Estimated by a model fitted to DFT

ML-predicted HSE06 gives C on N's site next to interstitial Cr in wurtzite GaN (remark: shallow levels aren't counted) a ε(+3/+2) referenced to the valence band edge of 0.19 eV.

surrogate HSE06 predicts that the nearest-neighbour configuration of one Li atom in place of a host Si atom and a single Ge atom replacing Si in α-quartz SiO2 (space group P3221) (remark: shallow levels aren't counted) has a location of ε(+1/0) above the valence band edge of 1.51 eV.

ML-estimated HSE06 gives a N vacancy beside Mo substituting for B in c-BN (remark: shallow levels aren't counted) a -1/-2 level, VBM-referenced of 5.22 eV.

ML-predicted HSE06 gives interstitial Li paired with the N vacancy at nearest-neighbour distance in wurtzite AlN (remark: shallow levels aren't counted) a -1/-2 ionization level above the VBM of 5.51 eV.

ML-HSE06 gives the W-on-Zr substitution directly beside the La_Zr substitutional defect in monoclinic ZrO2 (remark: shallow levels aren't counted) a ε(+2/+1) above the valence band maximum of 0.44 eV.

ML-predicted HSE06 gives La on Al's site next to Mg on Al's site in theta-Al2O3 (remark: shallow levels aren't counted) a transition level above valence band (0/-1) of 1.26 eV.

ML-estimated HSE06 gives a complex of O at an interstitial site and Lu occupying one Si site at nearest-neighbour separation in β-Si3N4 (space group P63/m) (remark: shallow levels aren't counted) a thermodynamic -1/-2 level above the valence band of 3.31 eV.

ML-HSE06 gives Mg on W's site next to interstitial F in bulk 2H-WS2 (remark: shallow levels aren't counted) a -1/-2 charge-state transition energy above the VBM of 0.93 eV.

estimated HSE06 predicts that the 1NN complex of a single P atom replacing O with an interstitial Ni atom in bixbyite Y2O3 (remark: shallow levels aren't counted) has a +7/+6 ionization level above the VBM of 0.87 eV.

ML-HSE06 predicts that substitutional Be on the Ga sublattice paired with a Ti_Ga substitution in zinc-blende GaAs (space group F-43m) (remark: shallow levels aren't counted) has a transition level above valence band (0/-1) of 0.94 eV.

estimated HSE06 predicts that the nearest-neighbour pair of the Fe interstitial and Se on the S sublattice in 2H-MoS2 (space group P63/mmc) (remark: shallow levels aren't counted) has an energy of the +1/0 transition above the valence band top of 1.27 eV.

estimated HSE06 predicts that a complex of Ca in place of one Zr atom and a P_Si substitution in zircon, ZrSiO4 (remark: shallow levels aren't counted) has a -1/-3 level relative to the VBM of 6.14 eV.

ML-predicted HSE06 gives one Ga atom in place of a host P atom adjacent to one Li atom in an interstitial position in zinc-blende InP (remark: shallow levels aren't counted) a +2/+1 charge-state transition energy above the VBM of 0.21 eV.

ML-predicted HSE06 predicts that a nearest-neighbor pair of a Si atom at an interstitial site and Ge substituting for Si in Si2N2O (space group Cmc21) (remark: shallow levels aren't counted) has a thermodynamic charge transition level (+1/0) from the valence band of 2.95 eV.

estimated HSE06 gives a La_Zn substitution next to a Ga vacancy in crystalline InGaZnO4, with Ga and Zn ordered in rows (remark: shallow levels aren't counted) a position of the +1/-1 level above the VBM of 1.43 eV.

surrogate HSE06 gives a complex of the Fe_In substitutional defect and N on the O sublattice at nearest-neighbour separation in cubic In2O3 (remark: shallow levels aren't counted) a thermodynamic +3/+2 level above the valence band of 1.17 eV.

estimated HSE06 gives a nearest-neighbor pair of Y substituting for Hf and substitutional In on the Hf sublattice in monoclinic HfO2 (remark: shallow levels aren't counted) a 0/-2 thermodynamic level (from VBM) of 1.13 eV.

surrogate HSE06 gives a complex of a F_i interstitial and a Fe_i interstitial in hexagonal La2O3 (space group P-3m1) (remark: shallow levels aren't counted) a 0/-1 level, VBM-referenced of 3.6 eV.

surrogate HSE06 predicts that a magnesium atom occupying a gallium site beside carbon substituting for gallium in monoclinic Ga2O3 (remark: shallow levels aren't counted) has an energy of the +1/0 transition above the valence band top of 0.99 eV.

ML-HSE06 predicts that the F_i defect in the first coordination shell of Sb occupying one Si site in SiGe, ordered as zinc blende (the real alloy is random) (remark: shallow levels aren't counted) has a ε(+2/0) above the valence band maximum of 0.01 eV.

ML-HSE06 predicts that Be occupying one Zr site and the Si-on-Zr substitution side by side in Hf0.5Zr0.5O2 in hafnia's polar orthorhombic form, with Hf and Zr in alternate (001) planes (remark: shallow levels aren't counted) has a transition level above valence band (+1/0) of 0.98 eV.

ML-estimated HSE06 predicts that a substitutional boron atom neighboring a vanadium interstitial in diamond-cubic Ge (space group Fd-3m, cubic) (remark: shallow levels aren't counted) has a (+1/0) CTL above the VBM of 0.5 eV.

ML-estimated HSE06 predicts that Re on Si's site next to Zn on Si's site in HfSiO4 (space group I41/amd) (remark: shallow levels aren't counted) has a transition level above valence band (+1/0) of 2.97 eV.

surrogate HSE06 predicts that a single Sn atom replacing Ga adjacent to a vacant P site in zinc-blende GaP (space group F-43m) (remark: shallow levels aren't counted) has a -1/-2 level, VBM-referenced of 1.71 eV.